GaCuS2 (I-42d) by ML-r2SCANh (remark: without LO-TO splitting) → maximum zone-center phonon frequency (no LO-TO splitting) 367 cm⁻¹